Within ML-r2SCAN, a C17H11NO(-212) slab (space group P-1, No. 2) is found to have an ionisation energy of 5.31 eV.